A machine-learned model estimated all of the following values to approximate the stated functional; they are not calculations or measurements. Some random noise has been added.

The ML-predicted r2SCAN data give the segregation energy (minimum dopant energy over interface sites minus its energy within the semiconductor) for an interstitial nickel atom at the interface of Ge(111) with an overlayer of Nb₃Ge (remark: an idealized interface) as about -1.5 eV.
If ML-predicted r2SCAN is used for one zinc atom in an interstitial position at the interface of Si(111) with an overlayer of CuZn (relaxed from COD 9008814) (remark: an idealized interface), the resulting solute segregation energy (energy with the dopant at its preferred interface site less that with it in the semiconductor) is -1.4 eV.
The ML-predicted r2SCAN data give the segregation energy (minimum dopant energy over interface sites minus its energy within the semiconductor) for YGe on Si(110) with a single tellurium atom replacing Si at the interface (remark: an idealized interface) as -1.95 eV.
Next is a-Si₀.₉Ge₀.₁O₂ on Si(100) with one gold atom in an interstitial position at the interface (remark: an idealized interface; a learned potential made the glass), where ML-predicted r2SCAN puts the interface segregation energy (lowest-energy interface site minus semiconductor bulk site) at about -1.53 eV.
For the interfacial segregation energy (energy at the preferred interface site, taking the semiconductor interior as zero) for an interstitial vanadium atom at the interface of ScZn on Si(100) (remark: an idealized interface), the ML-predicted r2SCAN value is -3.3 eV.
The ML-predicted r2SCAN number for the best-site segregation energy of the antimony-on-Ge substitution at the interface of C₄₉-TiSi₂ on Ge(100) (remark: an idealized interface) is -1.61 eV.
Property: interface segregation energy (lowest-energy interface site minus semiconductor bulk site); system: the Mn_i defect at the interface of Si(100) with an overlayer of TiRh₃ (relaxed from COD 1537861) (remark: an idealized interface); ML-predicted r2SCAN value: about -1.8 eV.
Checked the ML-predicted r2SCAN interface segregation energy (lowest-energy interface site minus semiconductor bulk site) for an interface between Ni₂In₃ (relaxed from COD 1538148) and Si(100) containing one vanadium atom in an interstitial position (remark: an idealized interface) and got -1.9 eV.
Result for an interstitial molybdenum atom at the LaGa₂/Si(110) interface (remark: an idealized interface), ML-predicted r2SCAN level, segregation energy (energy change on moving the dopant from inside the semiconductor to its most stable interface site): -1.6 eV.
For the gallium-on-Si substitution where K meets Si(111) (remark: an idealized interface), ML-predicted r2SCAN gives the energy of segregation (dopant at the optimal interface site minus dopant in the semiconductor) as about -0.8 eV.
